Machine-learning estimates, not calculations

[ML-predicted r2SCAN+rVV10] Pm-3m SrTl(110) on Pbam Ru5Si3(110): work of separation = 2.54 J/m2
[ML-predicted r2SCAN+rVV10] film of GdSb(100) on TaP(103): work of separation = 1.59 J/m2
[ML-predicted r2SCAN+rVV10] Fm-3m Ca(110) on Im-3m Cr(100): work of separation = 1.65 J/m2
[ML-predicted r2SCAN+rVV10] film of Ni3P(101) on PtCoO2(01-12): work of separation = 2.1 J/m2